Machine-learning estimates, not calculations

m-HfO2, Ta on Hf's site next to interstitial Ni
functional: ML-predicted HSE06
remark: shallow levels aren't counted
charge transition level (-1/-2) below the conduction band minimum: 0.2 eV

4H-SiC in P63mc, C_Si-Te_C complex
functional: ML-predicted HSE06
binding energy with the Fermi level at the conduction band's bottom: 2.16 eV